Formula	Functional	Remark	Young's modulus (Y) [GPa]
melt-quenched amorphous Hf–Sr–Si–O–N (31.6 at.% Hf, 4.3 at.% Sr, 3.6 at.% Si, 32.1 at.% O and 28.4 at.% N)	ML-r²SCAN+rVV10	a learned potential made the glass	141
melt-quenched amorphous GeTeS (atomic ratio Ge:Te:S = 15:75:10)	ML-r²SCAN+rVV10	a learned potential made the glass	19.0
amorphous Ta82Si14Nb4 oxide	ML-r²SCAN+rVV10	a learned potential made the glass	86
amorphous Nb65B35	ML-r2SCAN	a learned potential made the glass; the modulus is about 15% above a fully relaxed glass's	205
melt-quenched amorphous Zn–Mg–Ga–Hf–O (23.9 at.% Zn, 14.6 at.% Mg, 4.7 at.% Ga, 3.8 at.% Hf and 53.1 at.% O)	ML-r²SCAN+rVV10	a learned potential made the glass	107
amorphous B52N42H6 at 2.975 g/cm³	ML-r²SCAN+rVV10	a learned potential made the glass	503
melt-quenched amorphous Sr–Y–O (38.1 at.% Sr, 9.5 at.% Y and 52.4 at.% O)	ML-r²SCAN+rVV10	a learned potential made the glass	58
melt-quenched amorphous In–Ga–Zn–O (19.8 at.% In, 11.8 at.% Ga, 10.5 at.% Zn and 57.9 at.% O)	ML-r²SCAN+rVV10	a learned potential made the glass	105
melt-quenched amorphous Zr–Al–In–Ge–O (12.8 at.% Zr, 10.2 at.% Al, 8.4 at.% In, 5.1 at.% Ge and 63.6 at.% O)	ML-r²SCAN+rVV10	a learned potential made the glass	122
amorphous Si62B33Al5 oxide	ML-r²SCAN+rVV10	a learned potential made the glass	49.2
amorphous Te50Nb28Ti22 oxide	ML-r²SCAN+rVV10	a learned potential made the glass	62
melt-quenched amorphous Sn–Zn–In–O (20.7 at.% Sn, 12.3 at.% Zn, 5.4 at.% In and 61.7 at.% O)	ML-r²SCAN+rVV10	a learned potential made the glass	118
melt-quenched amorphous La–Zr–Ta–O (20.3 at.% La, 13.4 at.% Zr, 2.5 at.% Ta and 63.7 at.% O)	ML-r²SCAN+rVV10	a learned potential made the glass	98
melt-quenched amorphous Sn–Si–Mg–O (21.6 at.% Sn, 7.4 at.% Si, 6.4 at.% Mg and 64.5 at.% O)	ML-r²SCAN+rVV10	a learned potential made the glass	112
melt-quenched amorphous B:H (78 at.% B and 22 at.% H, 1.766 g/cm3)	ML-r²SCAN+rVV10	a learned potential made the glass	159
amorphous Hf47La28Si25 oxide	ML-r²SCAN+rVV10	a learned potential made the glass	101